Estimates for ideal, clean interfaces

HfTe3(001)/tetragonal BaTiO3(210) interface by ML-predicted r2SCAN+rVV10 (remark: this method failed a lab check: work of separation) -> work of separation W_sep 0.5 J/m2
NdZn(100)/hexagonal CdSe(11-20) interface by ML-predicted r2SCAN+rVV10 (remark: this method failed a lab check: work of separation) -> work of separation W_sep 1.73 J/m2
Fddd InOF(101) on F-43m GaSb(110) by ML-predicted r2SCAN+rVV10 -> work of separation W_sep 0.72 J/m2
Re(0001)/YAg(110) interface by ML-predicted r2SCAN+rVV10 -> work of separation W_sep 3.33 J/m2
AlB2-type YSi2(11-20)/Pt2Te3(0001) interface by ML-predicted r2SCAN+rVV10 -> work of separation W_sep 0.74 J/m2
P42/nmc Nb4O5(101) on P63/mmc SrCuAs(10-10) by ML-predicted r2SCAN+rVV10 (remark: this method failed a lab check: work of separation) -> work of separation W_sep 1.51 J/m2
Pa(110)/TaO2(100) interface by ML-predicted r2SCAN+rVV10 -> work of separation W_sep 3.06 J/m2
MoSi2(001)/GaAs(110) interface by ML-predicted r2SCAN+rVV10 (remark: this method failed a lab check: work of separation) -> work of separation W_sep 1.25 J/m2
Sc2O2S(0001)/ScAlN2(100) [wurtzite (11-20)] interface by ML-predicted r2SCAN+rVV10 -> work of separation W_sep 1.88 J/m2
Pm-3m LaSn3(100) on P4/nmm TaMoN(001) by ML-predicted r2SCAN+rVV10 -> work of separation W_sep 1.44 J/m2
MgB2(10-11)/Y3Ge4(001) interface by ML-predicted r2SCAN+rVV10 -> work of separation W_sep 1.8 J/m2
Fm-3m Ca(110) on P63/mmc Ti2AlC(0001) by ML-predicted r2SCAN+rVV10 -> work of separation W_sep 1.86 J/m2
InBi(001)/LiBr(100) interface by ML-predicted r2SCAN+rVV10 (remark: this method failed a lab check: work of separation) -> work of separation W_sep 0.21 J/m2
Ti3O(0001)/TaNi2(001) interface by ML-predicted r2SCAN+rVV10 -> work of separation W_sep 4.93 J/m2
Pmmn Cu3Al(100) on R-3m Ti5Al2C3(0001) by ML-predicted r2SCAN+rVV10 -> work of separation W_sep 4.03 J/m2
I4/mcm W2B(001) on P4/nmm SnO(001) by ML-predicted r2SCAN+rVV10 (remark: this method failed a lab check: work of separation) -> work of separation W_sep 1.73 J/m2
P4/mmm TiAl(101) on P6/mmm LaZn5(11-21) by ML-predicted r2SCAN+rVV10 -> work of separation W_sep 2.73 J/m2
LaCu2(0001)/NdCd(111) interface by ML-predicted r2SCAN+rVV10 -> work of separation W_sep 2.39 J/m2
Pt(111)/MgTi2O5(001) interface by ML-predicted r2SCAN+rVV10 (remark: this method failed a lab check: work of separation) -> work of separation W_sep 1.2 J/m2
Fm-3m Co(110) on P-4m2 Ga2AsP(112) [zincblende (110)] by ML-predicted r2SCAN+rVV10 (remark: this method failed a lab check: work of separation) -> work of separation W_sep 2.38 J/m2
WC(10-11)/trigonal Si3N4(10-10) interface by ML-predicted r2SCAN+rVV10 (remark: this method failed a lab check: work of separation) -> work of separation W_sep 3.21 J/m2
Au(111)/BaAg5(10-10) interface by ML-predicted r2SCAN+rVV10 -> work of separation W_sep 2.05 J/m2
P213 RhSi(100) on I41/a AgTcO4(101) by ML-predicted r2SCAN+rVV10 (remark: this method failed a lab check: work of separation) -> work of separation W_sep 1.27 J/m2
NiAs(10-10)/NdGa2(10-11) interface by ML-predicted r2SCAN+rVV10 -> work of separation W_sep 1.98 J/m2
F-43m GaAs(111)B on R-3m NaTmS2(0001) by ML-predicted r2SCAN+rVV10 -> work of separation W_sep 0.88 J/m2
Rh(100)/AgLaOS(001) interface by ML-predicted r2SCAN+rVV10 (remark: this method failed a lab check: work of separation) -> work of separation W_sep 1.95 J/m2
MoSe2(0001)/Bi2O2Te(101) interface by ML-predicted r2SCAN+rVV10 -> work of separation W_sep 0.35 J/m2
Ta(110)/BP(100) interface by ML-predicted r2SCAN+rVV10 (remark: this method failed a lab check: work of separation) -> work of separation W_sep 4.38 J/m2
WC(10-10)/Cu3TaSe4(100) interface by ML-predicted r2SCAN+rVV10 (remark: this method failed a lab check: work of separation) -> work of separation W_sep 1.06 J/m2
HfSi(001)/Y3Ge4(001) interface by ML-predicted r2SCAN+rVV10 -> work of separation W_sep 2.1 J/m2
MoGe2(001)/WTe2(001) interface by ML-predicted r2SCAN+rVV10 -> work of separation W_sep 1.26 J/m2
NiTe2(0001)/Pt(100) interface by ML-predicted r2SCAN+rVV10 -> work of separation W_sep 2.51 J/m2